These calculated values have been blurred a little, so none is exact

formula & space group & system & functional & remark & result \\
\hline
wurtzite AlN & - & substitutional Li on the Al sublattice paired with S on the N site & approximate HSE06 & - & binding energy evaluated at the valence band's top 1.3 eV \\
ZrSiO4 & I41/amd & single O vacancy with the Si vacancy as its nearest neighbour & approximate HSE06 & v_O–v_Si can rearrange into a lower defect; v_Si can rearrange into a lower defect & defect-pair binding energy for v_O(+1) + v_Si(-4) → v_O–v_Si(-3) 3.46 eV \\
c-BN & - & nearest-neighbor pair of carbon replacing a nitrogen atom and carbon in place of one boron atom & approximate HSE06 & - & binding energy (positive if they attract) (between neutral defects) 6.73 eV \\
3C-SiC & - & extra, interstitial H atom beside O in place of one C atom & approximate HSE06 & - & pair binding energy for a Fermi level at the valence band's top -1.13 eV \\